{"compound": "Mg2 O6 Ru1 Sc1", "space_group": "R3, #146", "method": "ML-r2SCAN shifted to the HSE06 gap", "Abbe number": 8.5}
{"compound": "Br5 Cd1 Na2 Rb1", "space_group": "P-1, #2", "method": "ML-r2SCAN+rVV10 shifted to the HSE06 gap", "Abbe number": 28.8}
{"compound": "VSbTe3S7O30", "space_group": "Cc", "method": "ML-r2SCAN shifted to the HSE06 gap", "Abbe number": 38.3}
{"compound": "H1 Li1 O5 S1 Sn1", "space_group": "P2_1/c, #14", "method": "ML-r2SCAN+U shifted to the HSE06 gap", "Abbe number": 35.3}
{"compound": "Ba5 O1 S4", "space_group": "I4, #79", "method": "ML-r2SCAN+rVV10 shifted to the HSE06 gap", "Abbe number": 15.2}
{"compound": "Al1 Ba1 Br1 O2", "space_group": "Cmcm, #63", "method": "ML-r2SCAN shifted to the HSE06 gap", "Abbe number": 46.9}
{"compound": "Bi2 O8 W4 Zr1", "space_group": "Fm-3m, #225", "method": "ML-r2SCAN shifted to the HSE06 gap", "Abbe number": 7.6}
{"compound": "K2TlRhH6", "space_group": "P-3m1", "method": "ML-r2SCAN shifted to the HSE06 gap", "Abbe number": 9.2}
{"compound": "O4 Rb1 Tc1", "space_group": "I4_1/a, #88", "method": "ML-r2SCAN shifted to the HSE06 gap", "Abbe number": 21.9}
{"compound": "C10H10BrNO3", "space_group": "P2_1, #4", "method": "ML-r2SCAN+rVV10 shifted to the HSE06 gap", "Abbe number": 25.2}
{"compound": "C28H22Cl2N4O8V2", "space_group": "P-1, #2", "method": "ML-r2SCAN+rVV10 shifted to the HSE06 gap", "Abbe number": 17.0}
{"compound": "Cd2 Mg1 Te3", "space_group": "Cc, #9", "method": "ML-r2SCAN+rVV10 shifted to the HSE06 gap", "Abbe number": 8.1}
{"compound": "K2Na2La2Gd2Ta2O13", "space_group": "C2/c", "method": "ML-r2SCAN shifted to the HSE06 gap", "Abbe number": 41.2}
{"compound": "Ni1 O8 P3", "space_group": "C2/m, #12", "method": "ML-r2SCAN shifted to the HSE06 gap", "Abbe number": 73}
{"compound": "Al4 Ca1 O7", "space_group": "Pnma, #62", "method": "ML-r2SCAN shifted to the HSE06 gap", "Abbe number": 62.1}
{"compound": "C7H11Nb3O", "space_group": "P2_1/m, #11", "method": "ML-r2SCAN+rVV10 shifted to the HSE06 gap", "Abbe number": 9.7}
{"compound": "Br8 Cs1 Ge2 V1", "space_group": "C2/m, #12", "method": "ML-r2SCAN+U+rVV10 shifted to the HSE06 gap", "Abbe number": 11.0}
{"compound": "Na6Cu9(AsO4)8", "space_group": "P-1", "method": "ML-r2SCAN shifted to the HSE06 gap", "Abbe number": 27.8}
{"compound": "In1 Mg2 S5 Sc1", "space_group": "Cmc2_1, #36", "method": "ML-r2SCAN shifted to the HSE06 gap", "Abbe number": 13.5}
{"compound": "MgVO2(SeO3)F", "space_group": "Pbca", "method": "ML-r2SCAN shifted to the HSE06 gap", "Abbe number": 24.6}
{"compound": "Rb5NaO2Te", "space_group": "P4/mmm", "method": "ML-r2SCAN+rVV10 shifted to the HSE06 gap", "Abbe number": 10.2}
{"compound": "Al11 N1 O15", "space_group": "P1, #1", "method": "ML-r2SCAN shifted to the HSE06 gap", "Abbe number": 77}
{"compound": "C6H7AuN4", "space_group": "P-1, #2", "method": "ML-r2SCAN+rVV10 shifted to the HSE06 gap", "Abbe number": 28.3}
{"compound": "C8H7N3O", "space_group": "I-43m, #217", "method": "ML-r2SCAN+rVV10 shifted to the HSE06 gap", "Abbe number": 24.2}
{"compound": "Al1 C4 Li1 O8", "space_group": "Pnma, #62", "method": "ML-r2SCAN shifted to the HSE06 gap", "Abbe number": 45.3}
{"compound": "C7H5MnAs5O3", "space_group": "P-1, #2", "method": "ML-r2SCAN+rVV10 shifted to the HSE06 gap", "Abbe number": 11.6}
{"compound": "Np1 O6 Sc1 Sr1", "space_group": "P-31c, #163", "method": "ML-r2SCAN shifted to the HSE06 gap", "Abbe number": 18.4}
{"compound": "CuC10N2H8Br2Cl2", "space_group": "P-1", "method": "ML-r2SCAN+rVV10 shifted to the HSE06 gap", "Abbe number": 26.2}
{"compound": "As1 In1 Mg2 O6", "space_group": "I4/m, #87", "method": "ML-r2SCAN shifted to the HSE06 gap", "Abbe number": 37.4}
{"compound": "B2 Ge1 O6 Ra1", "space_group": "R-3, #148", "method": "ML-r2SCAN shifted to the HSE06 gap", "Abbe number": 65}
{"compound": "H16 N2 O3 Pb13", "space_group": "P-1, #2", "method": "ML-r2SCAN+rVV10 shifted to the HSE06 gap", "Abbe number": 6.8}
{"compound": "Cs1 F6 Rb1 Ti1", "space_group": "P312, #149", "method": "ML-r2SCAN shifted to the HSE06 gap", "Abbe number": 60.1}